Estimates for ideal, clean interfaces

R-3m B(11-20) on P42/mnm TiO2(100) | surrogate r²SCAN+rVV10 | work of separation 1.48 J/m2
HfSi<sub>2</sub>(010) (Cmcm)/Lu<sub>2</sub>O<sub>3</sub>(100) (Ia-3) interface | surrogate r²SCAN+rVV10 (remark: this method failed a lab check: work of separation) | work of separation 1.56 J/m2
Sr(10-11) (P6<sub>3</sub>/mmc)/Co(10-10) (P6<sub>3</sub>/mmc) interface | surrogate r²SCAN+rVV10 | work of separation 2.51 J/m2
P63/mmc Os(0001) on P-3m1 CaCd2Sb2(01-11) | surrogate r²SCAN+rVV10 (remark: this method failed a lab check: work of separation) | work of separation 2.26 J/m2